Rough figures, taken from calculations and perturbed at random.

Going by approximate r2SCAN, the highest transition state energy for dopant hopping for N migration by the vacancy mechanism in Y3Al5O12 (Ia-3d, garnet, on O's site, paired with a vacancy of O, charge +1) should be 1.3 eV.
For the highest transition state energy for dopant hopping for Ga-vacancy-assisted migration of Ga-site Be in GaP (gallium phosphide) (net charge -4) (remark: The guest and the vacancy have formal charges of one sign, so they may repel, and be kept together only by the definition), the approximate r2SCAN value is 2.27 eV.
The table lists the approximate r2SCAN highest transition state energy for dopant hopping for Ge-vacancy-assisted migration of Ge-site Ga in Ge (germanium) (doubly negative, unpaired electrons: 1) (remark: The final single points moved r2SCAN's barrier by -0.14 eV, so it depends on the k-points, or on which electronic state a run finds; At the lowest form or the saddle a carrier is only weakly bound, and spreads over much of the supercell; The program warned of excitonic_instability at the lowest form or on the highest hop, so an electronic state may not be the lowest) as about 0.50 eV.
The approximate HSE06 number for the highest transition state energy for dopant hopping of C-vacancy-assisted migration of C-site B in diamond-cubic carbon (Fd-3m, singly negative, unpaired electrons: 2) is about 1.60 eV.
As for Ge migration by the vacancy mechanism in Nb (Im-3m, bcc, on Nb's site, paired with a vacancy of Nb), the highest transition state energy for dopant hopping with approximate r2SCAN comes out at 0.29 eV.
